1. CrPd2Pt3 in P-4m2, no. 115: ML-r²SCAN Drude plasma frequency 4.4 eV
2. HfRhAuGa in I-4m2, no. 119: ML-r²SCAN Drude plasma frequency 2.3 eV
3. Ba3TiP3 in Cm, no. 8: ML-r²SCAN+rVV10, from the Fermi surface average plasma frequency ω_p 0.8 eV
4. CrTe5 in Cm, no. 8: ML-r²SCAN+rVV10 Drude plasma frequency 2.4 eV
5. V6CrSi in Amm2, no. 38: ML-r²SCAN Drude plasma frequency 3.3 eV
6. Ti2Pd2Ni5 in C2/m, no. 12: ML-r²SCAN Drude plasma frequency 2.9 eV
7. Mn3Pd in Pmm2: ML-r²SCAN Drude plasma frequency 3.4 eV
8. MgNbGa2CoNi2 in P4/mmm, no. 123: ML-r²SCAN Drude plasma frequency 3.7 eV
9. Nb3Be3Ga2 in Cmcm, no. 63: ML-r²SCAN Drude plasma frequency 3.3 eV
10. TiCrZn6 in P4/mmm, no. 123: ML-r²SCAN Drude plasma frequency 3.7 eV
11. Sr2CaPa7B2 in R-3m: ML-r²SCAN Drude plasma frequency 2.1 eV
12. Ca2AlZn3Sn4 in P-4m2: ML-r²SCAN Drude plasma frequency 4.9 eV
13. Sr2Ag5Pt4 in Fmmm, no. 69: ML-r²SCAN Drude plasma frequency 3.8 eV
14. BaPdFeSn2 in P4/nmm, no. 129: ML-r²SCAN Drude plasma frequency 2.8 eV
15. Ti2Ge in R-3m, no. 166: ML-r²SCAN Drude plasma frequency 2.4 eV
16. NaSc5Al11Fe3Sn in C2/m, no. 12: ML-r²SCAN Drude plasma frequency 2.1 eV
17. Ni12Pt2Ge7 in P-6: ML-r²SCAN Drude plasma frequency 3.1 eV
18. Ti8CoNi3 in P4/mmm, no. 123: ML-r²SCAN Drude plasma frequency 3.7 eV
19. Ba2Zn2In in C2/m, no. 12: ML-r²SCAN Drude plasma frequency 2.3 eV
20. IrTi6N4 in Cmcm: ML-r²SCAN Drude plasma frequency 3.2 eV
21. CaAu3Ge in P6_3mc, no. 186: ML-r²SCAN Drude plasma frequency 4.4 eV
22. RhPdCo in Fdd2, no. 43: ML-r²SCAN intraband plasma energy at the r2SCAN level 4.8 eV
23. Au2TiSn in P4/mmm: ML-r²SCAN Drude plasma frequency 4.0 eV
24. SrMg2S in Cmcm, no. 63: ML-r²SCAN Drude plasma frequency 3.3 eV
25. Te2Mg12Ag7 in P-6: ML-r²SCAN Drude plasma frequency 4.1 eV
26. Ba2Ca3Eu4Pt4 in P2/m, no. 10: ML-r²SCAN Drude plasma frequency 1.5 eV
27. SrZnSi in P-6m2, no. 187: ML-r²SCAN Drude plasma frequency 2.8 eV
28. Zn3Fe25Au2 in P4/mmm: ML-r²SCAN Drude plasma frequency 4.9 eV
29. Sc5AuGe2 in I4/mcm, no. 140: ML-r²SCAN Drude plasma frequency 1.7 eV
30. LaAuAl4Sc2 in R-3m: ML-r²SCAN Drude plasma frequency 3.1 eV
31. MgRu2Si2 in P4/mbm: ML-r²SCAN Drude plasma frequency 4.1 eV
32. CuRu2(V2O7)2 in P222_1, no. 17: ML-r²SCAN Drude plasma frequency 0.5 eV